A fitted model's guesses for possibly hypothetical materials (not simulated directly).

With ML-HSE06 + spin-orbit coupling, we obtain for the Al0.125Ga0.875As0.1875Sb0.8125/Al0.9375In0.0625As heterojunction grown on GaSb(001) (remark: this method failed a lab check) a hole barrier from the first layer into the second of 0.70 eV.

With ML-r2SCAN, we obtain for the (21-31) surface of Mg3(BO3)2 (R-3c) (from the bulk band edges) an ionization potential of 6.85 eV.

With ML-r2SCAN, we obtain for a neutral vacancy on the oxygen sublattice (VO) in As1 Fr1 Ni1 O4 (R-3, No. 148) (under oxygen-rich conditions) a formation energy of 2.59 eV.

Calculations on Ca3PtPd2 (P21/m) with ML-r2SCAN yield a plasma frequency of 2.88 eV.

Calculations on the (310) surface of Al2 C1 Ti3 (P4132, No. 213) with ML-r2SCAN yield a work function of 3.86 eV.

Calculations on F2 Na1 O2 Ta1 (P21/c, No. 14) with ML-r2SCAN yield a hole mass of 4.2 m_e.

With ML-r2SCAN with HSE06 band edges, we obtain for V2C in contact with GaSb(110) (remark: this method failed a lab check) an electron barrier of 0.26 eV.

With ML-r2SCAN, we obtain for the (-114) surface of Al14 Ir2 O35 Si4 (P-1, No. 2) an ionization potential of 6.91 eV.